Estimates from a network trained on simulations for real and hypothetical materials.

Crystal & Space group & Case & Theory & Remark & Result \\
\hline
TiAg2Zn(210) slab & Fm-3m, No. 225 & - & ML-r2SCAN & - & E_vac − EF 4.14 eV \\
CoSi2(111) [Fm-3m] on top of BiAlO3(11-20) [R3c] & - & - & ML-r2SCAN+rVV10 with HSE06 band edges & this method failed a lab check & n-type Schottky barrier 0.65 eV \\
Al3GaP4(114) slab & P-4m2, No. 115 & - & ML-r2SCAN+rVV10 & - & ionization potential (IP) 5.88 eV \\
Rb2BaNpO5(015) slab & Immm, No. 71 & from the bulk band edges & ML-HSE06 & - & ionization potential (IP) 4.59 eV \\